Estimates for ideal, clean interfaces

- cubic Sc3InN(110) covered by cubic HfRu(100): ML-estimated r²SCAN+rVV10 work of interfacial separation 3.3 J m⁻²